We used a machine-learned model to estimate what the named method would give for every value below; these are not calculations or measurements. Some random noise has been added.

Question: For an overlayer of Cr(110) on TiSi-terminated Ti5Si3(10-11) with an amount of nitrogen equivalent to 1/2 ML at the buried interface (remark: this method has passed no lab check, and failed one on pairs that react), what is the relaxed work of separation in ML-estimated r²SCAN+rVV10? Answer: 3.0 J m⁻².
The predicted binding energy (positive if they attract) (between neutral defects) for an Ag substitutional on Ga complexed with an In substitutional on Ga in wurtzite gallium mononitride, using ML-estimated hybrid DFT (HSE06), is about 0.50 eV.
The ML-estimated hybrid DFT (HSE06) complex binding energy (neutral defects, positive means attraction) for a zirconium–tin defect pair (Zr_i–Sn_Ge) in Ge is 0.4 eV.
ML-estimated hybrid DFT (HSE06) puts the E$_{bind}$ for neutral pair from neutral constituents (positive if bound) for substitutional Co on the Ge site next to interstitial vanadium in zincblende SiGe (F$\bar{4}$3m, chemically ordered alloy) at 2.56 eV.
ML-estimated hybrid DFT (HSE06) puts the binding energy (positive if they attract) (between neutral defects) for Co on Ge's site next to interstitial B in diamond-cubic Ge (Fd-3m) at about 2.62 eV.
Result for a germanium-site vacancy next to an interstitial oxygen atom (V<sub>Ge</sub>–O<sub>i</sub>) in zinc-blende Si<sub>0.5</sub>Ge<sub>0.5</sub> (ordered mixed crystal), ML-estimated hybrid DFT (HSE06) level, complex binding energy (positive = bound) for neutral defects: about 1.91 eV.
Property: binding energy (positive if they attract) (between neutral defects); system: a carbon–phosphorus defect pair (C_i–P_O) in cuprite Cu2O; ML-estimated hybrid DFT (HSE06) value: 0.99 eV.
For boron occupying one Ge site where ZrGe2 meets Ge(111) (remark: an idealized interface), the bulk-to-interface transfer energy (dopant energy at the best interface site minus that in the semiconductor) at the ML-estimated DFT (r2SCAN) level of theory is about -0.4 eV.
